ML estimates for real and hypothetical materials (not calculations).

Formula & Method & Remark & Result \\
\hline
AuIn2(111)/ML MoSi2N4 contact & ML-r2SCAN+rVV10 & - & unrelaxed work of separation W_sep 0.29 J/m2 \\
amorphous Ta52Bi35Nb13 oxide & ML-r2SCAN+rVV10 & a learned potential made the glass & Young's modulus E 71 GPa \\